According to ML-r²SCAN+rVV10, a Pmn2<sub>1</sub> silver thioarsenate (010)/P2<sub>1</sub>/c molybdenum dioxide (010) junction (remark: this method failed a lab check) has an ideal work of separation (W<sub>sep</sub>) of 0.5 J m-2.
According to ML-r²SCAN+rVV10, a F-43m LiAlSi(110)/P6<sub>3</sub>mc cadmium selenide (0001)A junction (remark: this method failed a lab check) has an ideal work of separation (W<sub>sep</sub>) of 1.0 J m-2.
According to ML-r²SCAN+rVV10, a Fm-3m aluminum(111)/Fm-3m zirconia(110) junction (remark: this method failed a lab check) has an ideal work of separation (W<sub>sep</sub>) of 1.3 J m-2.
According to ML-r²SCAN+rVV10, Fm-3m PtSn2(110) on Pnnm PtO2(010) (remark: this method failed a lab check) has an ideal work of separation (W<sub>sep</sub>) of 2.3 J m-2.
At the ML-r²SCAN+rVV10 level, a P4/mmm Sr<sub>2</sub>Nb<sub>5</sub>O<sub>9</sub>(001)/Fm-3m lead telluride (100) junction (remark: this method failed a lab check) shows an ideal work of separation (W<sub>sep</sub>) of 0.8 J m-2.
At the ML-r²SCAN+rVV10 level, a P4/mmm platinum manganese (110)/Pnma gadolinium orthogallate (001) junction (remark: this method failed a lab check) shows an ideal work of separation (W<sub>sep</sub>) of 1.9 J m-2.
According to ML-r²SCAN+rVV10, an I4/mcm copper dialuminide (101)/Pm-3m TiIr<sub>3</sub>(111) junction (remark: this method failed a lab check) has an ideal work of separation (W<sub>sep</sub>) of 4.5 J m-2.
According to ML-r²SCAN+rVV10, a P-3m1 titanium diselenide (0001)/Fdd2 Sr<sub>3</sub>As<sub>4</sub>(110) junction (remark: this method failed a lab check) has an ideal work of separation (W<sub>sep</sub>) of 0.6 J m-2.
According to ML-r²SCAN+rVV10, a Fm-3m calcium fluoride (110)/Pm-3m barium zirconate (110) junction, fit 3 (remark: this method failed a lab check) has an ideal work of separation (W<sub>sep</sub>) of 1.1 J m-2.
According to ML-r²SCAN+rVV10, a F-43m zinc telluride (111)B/R-3m RbTmO<sub>2</sub>(10-14) junction (remark: this method failed a lab check) has an ideal work of separation (W<sub>sep</sub>) of 0.8 J m-2.
According to ML-r²SCAN+rVV10, P213 PtAl(100) on P42/mnm GeO2(101) (remark: this method failed a lab check) has an ideal work of separation (W<sub>sep</sub>) of 1.9 J m-2.
According to ML-r²SCAN+rVV10, a F-43m ErAuSn(110)/R-3m barium hexafluorosilicate (11-20) junction (remark: this method failed a lab check) has an ideal work of separation (W<sub>sep</sub>) of 0.6 J m-2.
At the ML-r²SCAN+rVV10 level, a Cmcm SrSn(010)/I-42d copper gallium diselenide (110) junction (remark: this method failed a lab check) shows an ideal work of separation (W<sub>sep</sub>) of 0.9 J m-2.
According to ML-r²SCAN+rVV10, Im-3m Li(110) on Pmmn Cu3Sn(021), fit 4 (remark: this method failed a lab check) has an ideal work of separation (W<sub>sep</sub>) of 1.8 J m-2.
According to ML-r²SCAN+rVV10, an Im-3m tungsten(100)/I4/mmm barium orthostannate (001) junction (remark: this method failed a lab check) has an ideal work of separation (W<sub>sep</sub>) of 1.4 J m-2.
At the ML-r²SCAN+rVV10 level, a P-4m2 AlGaAs<sub>2</sub>(100) [zincblende (110)]/Pnnm platinum dioxide (100) junction (remark: this method failed a lab check) shows an ideal work of separation (W<sub>sep</sub>) of 3.0 J m-2.
According to ML-r²SCAN+rVV10, Pnma MoO3(100) on P-3m1 NiTe2(0001) (remark: this method failed a lab check) has an ideal work of separation (W<sub>sep</sub>) of 0.4 J m-2.
At the ML-r²SCAN+rVV10 level, a Cmcm La<sub>3</sub>TaO<sub>7</sub>(110)/Fm-3m magnesium oxide (100) junction (remark: this method failed a lab check) shows an ideal work of separation (W<sub>sep</sub>) of 0.8 J m-2.
According to ML-r²SCAN+rVV10, a Pnnm ruthenium diantimonide (010)/P-6m2 indium monoselenide (0001) junction (remark: this method failed a lab check) has an ideal work of separation (W<sub>sep</sub>) of 0.2 J m-2.
At the ML-r²SCAN+rVV10 level, I-42d CdSnAs2(110) on F-43m BeS(110) (remark: this method failed a lab check) shows an ideal work of separation (W<sub>sep</sub>) of 0.2 J m-2.
At the ML-r²SCAN+rVV10 level, Fm-3m Tl2PtCl6(111) on P-3m1 CaCd2Sb2(0001) (remark: this method failed a lab check) shows an ideal work of separation (W<sub>sep</sub>) of 0.5 J m-2.
At the ML-r²SCAN+rVV10 level, a P-43m copper tantalum selenide (110)/P6<sub>3</sub>/mmc molybdenum diselenide (0001) junction (remark: this method failed a lab check) shows an ideal work of separation (W<sub>sep</sub>) of 0.4 J m-2.
At the ML-r²SCAN+rVV10 level, a Pnma Ir<sub>2</sub>Si(001)/Fm-3m cesium hexachloroplatinate (100) junction (remark: this method failed a lab check) shows an ideal work of separation (W<sub>sep</sub>) of 0.3 J m-2.
At the ML-r²SCAN+rVV10 level, a Pnma lanthanum chromite (100)/Fm-3m magnesium oxide (100) junction (remark: this method failed a lab check) shows an ideal work of separation (W<sub>sep</sub>) of 1.0 J m-2.